Output of a DFT surrogate for known or invented materials

1. MgInGa2Cl8 (R-3, #148): ML-r²SCAN+rVV10 hole effective mass m_p* 9.1 m₀
2. RbCrTe2 (P-3m1, #164): ML-DFT (r2SCAN) B_0 35.9 GPa
3. interface of In0.125Ga0.875As0.1875Sb0.8125 with InxAl1−xP (x = 0.5625) (substrate: In0.3125Ga0.6875As(001)): ML-HSE06 + SOC (remark: this method failed a lab check) valence band offset of In0.125Ga0.875As0.1875Sb0.8125 with respect to In0.5625Al0.4375P 1.49 eV
4. YPd9Au2(1 0 1) surface (P4/mmm, #123): ML-RPBE RPBE adsorption energy of N2 0.39 eV
5. Ca4Mg2Ge3S10 (P21/m): ML-r²SCAN and r²SCAN+rVV10 total (electronic + ionic) dielectric constant 14.8
6. BaLa16CrNi8ClO36 (P1): ML-r²SCAN+U hole effective mass m_p* 3.9 m₀
7. Fe3Si(111) (Fm-3m) on an YAlO3(001) (Pnma) substrate, fit 2: ML-r²SCAN+rVV10 with HSE06 band edges (remark: this method failed a lab check) Schottky barrier height for electrons 3.22 eV
8. SnO2(101) (P4_2/mnm)/NaZnF3(001) (Pnma) junction: ML-r²SCAN+rVV10 with HSE06 band edges valence band offset of SnO2 with respect to NaZnF3 1.63 eV
9. Cd2ZnGa3As3S3 (Pmm2, #25): ML-DFT (r2SCAN) (remark: without LO-TO splitting) top zone-centre optical mode 333 cm^-1
10. Ag2SrSnO4(0 1 0) surface (Fmm2, #42): ML-DFT (r2SCAN) valence band maximum below the vacuum level 5.22 eV
11. Cs2MgSeS (F222): ML-r²SCAN+rVV10 B_0 19.5 GPa
12. Ta2O5(100) (C2/c) grown on CdSe(10-10) (P6_3mc): ML-r²SCAN+rVV10 (remark: this method failed a lab check) work per unit area to separate the interface into two free surfaces 0.45 J/m^2
13. ordered HfAsSe0.5S0.5 (Imm2, #44): ML-DFT (r2SCAN) estimated E_g 0.00 eV
14. amorphous Zn37Ga31Sn20Si12 oxide: ML-DFT (r2SCAN) (remark: a learned potential made the glass) ε_s 11.7
15. Nb (Im-3m), dilute Zn solute: ML-DFT (r2SCAN) ΔH_sol (elemental solute reference) -0.06 eV
16. CuAl2(110) (I4/mcm) grown on MgBe2N2(0001) (P-3m1), fit 4: ML-r²SCAN+rVV10 (remark: this method failed a lab check) work per unit area to separate the interface into two free surfaces 0.82 J/m^2